Estimates from a network trained on simulations (not simulated directly)

Crystal & Symmetry & System & Method & Remark & Result \\
\hline
Ga2Mg2O5 (gallium magnesium oxide) & P63/mmc, No. 194 & - & ML-HSE06 hybrid DFT & - & predicted E_g 3.82 eV \\
PrSnO3Cl & C2/m, No. 12 & (001) surface & ML-r2SCAN meta-GGA & 4f levels left out & ionization potential 7.42 eV \\
TiAl(101) on AlPO4(10−12) (berlinite structure) & - & - & ML-r2SCAN+rVV10 with HSE06 band edges & - & electron injection barrier 2.55 eV \\
SrUZrS6 (strontium uranium zirconium sulfide) & P-31c, No. 163 & - & ML-r2SCAN+rVV10 & - & E_f -1.75 eV per atom \\
Al-ended Ta2AlC(0001) covered by CuAu(101) & - & - & ML-r2SCAN+rVV10 & this method failed a lab check & ideal work of separation 3.29 J/m² \\
intermetallic Nb3Cu2Pb2 & Cmmm, No. 65 & - & ML-r2SCAN meta-GGA & - & plasma frequency 4.19 eV \\
Li4Mo3S5 & P-1 & Mo migration by the interstitial mechanism, charge: 1, path: the easiest & ML-HSE06 on a learned potential's paths & - & activation energy for migration 0.93 eV \\
MgMo2PdO6 (magnesium molybdenum palladium oxide) & R3, No. 146 & - & ML-HSE06 hybrid DFT & - & predicted E_g 1.35 eV \\
monolayer GaSe on Ag(111) & - & - & ML-r2SCAN+rVV10 with HSE06 band edges & this method failed a lab check & electron injection barrier 0.59 eV \\
TaLa3H6 (tantalum lanthanum hydride) & P63/mcm, No. 193 & - & ML-r2SCAN meta-GGA & - & shear modulus 34.6 GPa \\
intermetallic Sr2AuAl7 & P4mm, No. 99 & - & ML-r2SCAN meta-GGA & - & predicted E_g 0.00 eV \\
amorphous Al51As27Sr12Ti10 oxide & - & - & an ML model of a learned potential & - & specific mass 3.45 g/cm^3 \\
CaP2Se6 & R3, No. 146 & temperature: 300 K & ML-r2SCAN+rVV10 & - & lattice thermal conductivity κ_l in the absence of isotopic disorder 0.81 W/mK \\
Cmcm Y3Ge4(001) on P63/mmc BN(0001) & - & - & ML-r2SCAN+rVV10 with HSE06 band edges & this method failed a lab check & electron injection barrier 1.26 eV \\
Pna21 ZnCl2(100) on P42/mnm TiO2(100) & - & - & ML-r2SCAN+rVV10 & this method failed a lab check & ideal work of separation 0.62 J/m² \\
interface of Sr0.5Ca0.5Zr0.75Sn0.25O3 with Ag0.5K0.5NbO3, coherently strained to (001)-oriented KNbO3 & - & - & an ML model of a dielectric-dependent hybrid+SOC & this method failed a lab check & conduction band lineup (K0.5Ag0.5NbO3 measured from Sr0.5Ca0.5Zr0.75Sn0.25O3) -2.85 eV \\
Cu3In & Fm-3m & (110) surface & ML-RPBE & - & RPBE adsorption energy of C 3.27 eV \\
Ta3Be on amorphous ZrO2 with 4.5 O/nm² between them & - & - & ML-r2SCAN meta-GGA & a learned potential made the glass; this method failed a lab check & WF_eff 3.88 eV \\
Ag3SbO4 & Pmn21 & - & ML-r2SCAN meta-GGA & - & average electron effective mass 0.30 m0 \\
Ti7B3 (titanium boride) & Pmn21, No. 31 & (010) surface & ML-RPBE & - & RPBE adsorption energy of C 0.42 eV \\
intermetallic BaNi2Ga2 & P21/c, No. 14 & (100) surface & an ML model of the study of adsorption in HSE06 (starting from r2SCAN+rVV10's structures) & - & HSE06 ΔE_ads(H) -0.53 eV \\
I dissolved in Rh at 550 K & - & - & ML-r2SCAN meta-GGA & - & free energy of grain boundary segregation -1.33 eV \\
zirconium & P63/mmc, No. 194 & dilute Zn solute & ML-r2SCAN meta-GGA & - & E_sol relative to the pure solute element -0.14 eV \\
ordered Hg0.125Zn0.875O2 & R-3, No. 148 & migration of the Zn vacancy, ion charge: 2, path: the easiest & ML-HSE06 on a learned potential's paths & - & activation energy for migration 1.38 eV \\
Ta2C(01−12) covered by Pt(111) & - & - & ML-r2SCAN+rVV10 & this method failed a lab check & ideal work of separation 4.90 J/m² \\
NbO(AsO4) & Pnma, No. 62 & - & ML-r2SCAN meta-GGA & - & shear modulus 49.1 GPa \\
a-Al2O3-ZrO2-HfO2 (27.4 mol% Al2O3 and 26.8 mol% HfO2, balance ZrO2) & - & - & ML-r2SCAN+rVV10 & a learned potential made the glass & Young's modulus E 147 GPa \\
intermetallic SrSn3 & R-3m, No. 166 & (11-20) surface & ML-r2SCAN meta-GGA & - & E_ads(H) from r2SCAN 0.19 eV \\
a-Bi2O3-TiO2-Nb2O5 (38 mol% Bi2O3 and 17.1 mol% Nb2O5, balance TiO2) & - & - & ML-r2SCAN with HSE06's shift & a learned potential made the glass; this method failed a lab check & predicted E_g (Tauc) 3.69 eV \\
NaZrF5 & P-1 & - & ML-PBE0 & without LO-TO splitting & maximum zone-center phonon frequency (no LO-TO splitting) 617 cm-1 \\
CrGaFe3Ag2O9 & C2/c, No. 15 & - & ML-r2SCAN+U & - & average electron effective mass 5.5 m0 \\
cadmium diarsenide & I4122, No. 98 & - & ML-HSE06 hybrid DFT & - & ε_∞ 11.7 \\